Machine-learning estimates, not calculations

cubic LaMg(110) with a hexagonal Sr(10-11) overlayer by ML-estimated r2SCAN+rVV10 -> work per unit area to separate the interface into two free surfaces 1 J/m²
trigonal CdAs2O6(10-10) with a hexagonal Nb3Se4(11-20) overlayer by ML-estimated r2SCAN+rVV10 (remark: this method failed a lab check: work of separation) -> work per unit area to separate the interface into two free surfaces 1.5 J/m²
I4/mmm TiAl3(101) on P63mc MgTe(10-10) by ML-estimated r2SCAN+rVV10 (remark: this method failed a lab check: work of separation) -> work per unit area to separate the interface into two free surfaces 1.2 J/m²
M-GdNbO4(22-1) with a rhombohedral YOF(0001) overlayer by ML-estimated r2SCAN+rVV10 -> work per unit area to separate the interface into two free surfaces 1.4 J/m²
tetragonal CuInSe2(110) with an orthorhombic Rh2S3(001) overlayer by ML-estimated r2SCAN+rVV10 -> work per unit area to separate the interface into two free surfaces 0.9 J/m²
rhombohedral RbErS2(0001) with a hexagonal AuSn(10-11) overlayer by ML-estimated r2SCAN+rVV10 (remark: this method failed a lab check: work of separation) -> work per unit area to separate the interface into two free surfaces 0.4 J/m²
R-3m CsICl2(01-12) on P4mm BaTiO3(110) by ML-estimated r2SCAN+rVV10 -> work per unit area to separate the interface into two free surfaces 0.5 J/m²
I4/mcm Hf2Ge(211) on P63/mmc Tm(0001) by ML-estimated r2SCAN+rVV10 -> work per unit area to separate the interface into two free surfaces 2.9 J/m²
tetragonal Ga2Te5(100) with a fluorite-type PtIn2(111) overlayer by ML-estimated r2SCAN+rVV10 (remark: this method failed a lab check: work of separation) -> work per unit area to separate the interface into two free surfaces 0.6 J/m²
C2/m Ta2Te3(20-1) on P-62m TaN(10-11) by ML-estimated r2SCAN+rVV10 -> work per unit area to separate the interface into two free surfaces 0.8 J/m²
tetragonal NbRu(110) with a W5Si3-type V5Si3(110) overlayer by ML-estimated r2SCAN+rVV10 -> work per unit area to separate the interface into two free surfaces 4.8 J/m²
hexagonal YCu5(0001) with a hexagonal Be(0001) overlayer by ML-estimated r2SCAN+rVV10 -> work per unit area to separate the interface into two free surfaces 3.4 J/m²
3C-Ag(110) with an orthorhombic Cu3Sn(100) overlayer by ML-estimated r2SCAN+rVV10 -> work per unit area to separate the interface into two free surfaces 2 J/m²
cubic Laves phase PrMg2(111) with a hexagonal BaAg5(11-21) overlayer by ML-estimated r2SCAN+rVV10 -> work per unit area to separate the interface into two free surfaces 1.7 J/m²
stannite-type Ag2ZnSnS4(001) with an orthorhombic ZrGe2(010) overlayer by ML-estimated r2SCAN+rVV10 (remark: this method failed a lab check: work of separation) -> work per unit area to separate the interface into two free surfaces 1.6 J/m²
orthorhombic Sr3As4(110) with a pyrite-type PdAs2(100) overlayer by ML-estimated r2SCAN+rVV10 (remark: this method failed a lab check: work of separation) -> work per unit area to separate the interface into two free surfaces 1.2 J/m²